A fitted model's guesses for real and hypothetical materials

| Compound | Symmetry | Case | Functional | Result |
|---|---|---|---|---|
| Au2Cu2In | C2/m | - | ML-DFT (r2SCAN) | ω_p 7.77 eV |
| AlGa3Pt4(001) | P4/mmm | - | ML-DFT (r2SCAN) | work function Φ 4.26 eV |
| FeGe2F6(010) | P21/c | from the bulk band edges | ML-hybrid DFT (HSE06) | valence band maximum below the vacuum level 6.22 eV |
| Y5ScFe12W6C12 | R-3m | - | ML-DFT (r2SCAN) | shear modulus of elasticity 107 GPa |